Crystal & Symmetry & Method & Remark & Result \\
\hline
barium silicofluoride & R-3m, no. 166 & ML-DFT (r2SCAN) & - & electronic part of the relative permittivity at the r²SCAN level 2.20 \\
crystalline TaTiN2 on amorphous SiO2 & - & ML-DFT (r2SCAN) & a learned potential made the glass & rigid work of separation 0.42 J m⁻² \\
Sc (10-10) contact to monolayer GaTe & - & ML-r²SCAN+rVV10 & - & unrelaxed W$_{sep}$ 4.79 J m⁻² \\
(NH$_4$)$_2$Hg(NH$_3$)$_2$(C$_2$O$_4$)F$_2$ & P-1, no. 2 & ML-r²SCAN+rVV10 & - & compression modulus 25.8 GPa \\